These calculated values have been blurred a little, so none is exact

| Formula | Case | Theory | (0/2-) transition level above the valence band [eV] |
|---|---|---|---|
| baddeleyite-type hafnium(IV) oxide | H–Sc defect pair (H_i–Sc_Hf) | approximate DFT-HSE06 | 4.51 |